Predictions of a model fitted to DFT for materials that may not exist (not first-principles results):

formula	functional	electron barrier [eV]
In(101) on a litharge-type PbO(001) substrate	ML-r²SCAN+rVV10 with HSE06 band edges	0.74
Pd(001) on a rock salt-type ScN(001) substrate	ML-r²SCAN+rVV10 with HSE06 band edges	0.22
K(110) on a rock salt-type NaCl(001) substrate	ML-r²SCAN+rVV10 with HSE06 band edges	0.93
Mo(110) on CaCO3(10−14) (calcite structure)	ML-r²SCAN+rVV10 with HSE06 band edges	3.02
K(110) on a scheelite-type CaMoO₄(112) substrate	ML-r²SCAN+rVV10 with HSE06 band edges	0.20
Os(0001) on LiAlO2(100) (γ-LiAlO2 structure)	ML-r²SCAN+rVV10 with HSE06 band edges	2.68
Na(110) on a TiO2-ended cubic perovskite-type SrTiO₃(001) substrate	ML-r²SCAN+rVV10 with HSE06 band edges	-0.21
Na(110) on a monazite-type LaPO₄(010) substrate	ML-r²SCAN+rVV10 with HSE06 band edges	1.94